The following values are all machine-learning estimates of the named functional's results, rather than calculations or measurements. Some random noise has been added.

Within the surrogate HSE06 approximation, the pairing energy (isolated neutral defects minus neutral pair, positive if bound) for a single Nb adatom with an added C atom on top of the layer as its nearest neighbour in monolayer MoTe2 takes the value about 1.5 eV.
Density functional theory with surrogate HSE06 puts the binding energy for Sb occupying one Mo site and an adsorbed vanadium atom on neighbouring sites in monolayer MoTe2 (remark: all defects neutral) at about 2.39 eV.
Estimated pair binding energy (neutral charge states, negative if unbound) for an extra Sc atom on the monolayer adjacent to substitutional Al on the Mo site in monolayer MoS2 (surrogate HSE06): 2.7 eV.
With exchange and correlation described by surrogate HSE06, the binding energy (neutral pair relative to its separate neutral parts, positive if bound) for an extra Zr atom between lattice sites in the first coordination shell of an extra Ta atom between lattice sites in tetragonal SrTiO3 is about 0.3 eV.
Note that the surrogate HSE06 defect binding energy (pair and separate parts all uncharged, positive means bound) for As substituting for O next to substitutional Se on the O site in Si2N2O (Cmc21) is about -0.8 eV.
For the nearest-neighbour pair of Zn at an interstitial site and the C-on-O substitution in bixbyite Y2O3, the pairing energy (isolated neutral defects minus neutral pair, positive if bound) at the surrogate HSE06 level of theory is about 5.6 eV.
In the surrogate HSE06 description of the N-on-O substitution next to an interstitial N atom in Ga2O3, the pair binding energy (energy of the isolated neutral defects minus that of the neutral pair) is about 3.0 eV.
When the centre in ZnO resulting from the capture of the Pt_i defect by the V_O defect is treated with surrogate HSE06, the complex binding energy (sum of the two neutral formation energies minus that of the neutral pair) is 2.94 eV.
For a pair of adjacent defects in α-Al2O3 comprising a single Mg atom replacing Al and an extra Li atom between lattice sites, the pair binding energy (energy of the isolated neutral defects minus that of the neutral pair) expected from surrogate HSE06 is about 6.8 eV.
The surrogate HSE06 value of the neutral-state binding energy for CaF2 containing substitutional N on the F site and Ag at an interstitial site as nearest neighbours is about 5.13 eV.
